| Formula | Symmetry | Method | Result |
|---|---|---|---|
| Mg4Sc2Ta3Nb6O24 | P-1 | ML-HSE | estimated band-gap energy 1.1 eV |
| Ba7Ca7Ni4 | Pnma | ML-r²SCAN | K0 16 GPa |